# Output of a DFT surrogate for materials that may not exist (not simulated directly)

Crystal & Space group & Theory & Plasma frequency ωp [eV] \\
\hline
VMo2Cr & P2_12_12 & ML-r2SCAN & 5.14 \\
Hf15WC16 & Im-3m & ML-r2SCAN & 3.64 \\